These calculated values have been blurred a little, so none is exact

β-Ga2O3, single O interstitial with Zr at a site normally held by Ga as its nearest neighbour by approximate HSE06 => binding energy of the -1 complex 2.11 eV
monoclinic HfO2, complex of In replacing a Hf atom and substitutional S on the O sublattice by approximate HSE06 (remark: a level of In_Hf–S_O may be missing) => pair binding energy (In_Hf(-1) + S_O(+4) → In_Hf–S_O(+3)) 1.38 eV
wurtzite GaN, Si atom occupying a Ga site beside P substituting for N by approximate HSE06 => binding energy (positive if they attract) (P_N(0) + Si_Ga(+1) → P_N–Si_Ga(+1)) 0.15 eV
monoclinic ZrO2 (P21/c), Al_Zr-Ta_Zr pair by approximate HSE06 => binding energy for Al_Zr(-1) + Ta_Zr(0) → Al_Zr–Ta_Zr(-1) 0.47 eV